ML-r2SCAN predicts that amorphous Ta80Mg17Si3 oxide (remark: a learned potential made the glass) has a static dielectric constant ε<sub>0</sub> of 17.
ML-r2SCAN+rVV10 with HSE06 band edges predicts that X<sub>1</sub>-La<sub>2</sub>SiO<sub>5</sub>(100) with an orthorhombic Ag<sub>2</sub>O<sub>3</sub>(010) overlayer has a valence band discontinuity ΔE<sub>v</sub> (positive if higher in the film) of 0.0 eV.
ML-r2SCAN predicts that tetragonal SrTeO<sub>4</sub> (space group P4/n) has a G of 32 GPa.
ML-r2SCAN gives rhombohedral WRhBiO<sub>6</sub> (space group R3) a total (electronic + ionic) dielectric constant of 42.